1. Gd3ONSe2 (space group Pnma): ML-r2SCAN hydrostatic bulk modulus 74 GPa
2. CrNi2Pt (space group P4/mmm): ML-r2SCAN hydrostatic bulk modulus 201 GPa
3. Co3Ni20O (space group Cmmm): ML-r2SCAN hydrostatic bulk modulus 214 GPa
4. BaNi16Ge28P29 (space group Pca2_1, orthorhombic): ML-r2SCAN hydrostatic bulk modulus 107 GPa
5. Cu2ScIn (space group I4/mmm, tetragonal): ML-r2SCAN hydrostatic bulk modulus 108 GPa
6. Ca2Zn2In (space group C2/c, monoclinic): ML-r2SCAN hydrostatic bulk modulus 44 GPa
7. KCl4O8 (space group I4/m, tetragonal): ML-r2SCAN hydrostatic bulk modulus 13 GPa
8. CuVSi4 (space group I4_1md, tetragonal): ML-r2SCAN hydrostatic bulk modulus 145 GPa
9. La6Y4Sc5Ni4Pt6 (space group R-3m): ML-r2SCAN hydrostatic bulk modulus 70 GPa
10. Ba2Mg3Zn3 (space group R3m, rhombohedral): ML-r2SCAN hydrostatic bulk modulus 29 GPa
11. Sc2NbWC4 (space group P2/m, monoclinic): ML-r2SCAN hydrostatic bulk modulus 256 GPa
12. NiCo2Sb2 (space group I4/mmm): ML-r2SCAN hydrostatic bulk modulus 110 GPa